Surrogate-model predictions

Calculations on a Ni_i-Zr_Hf pair in monoclinic HfO2 with surrogate HSE06 (remark: shallow levels aren't counted) yield a (1+/0) donor level above the valence band of 3.26 eV.
With estimated HSE06, we obtain for a Si_Zr-S_O pair in monoclinic ZrO2 an association energy for neutral pair from neutral constituents (positive = bound) of 1.62 eV.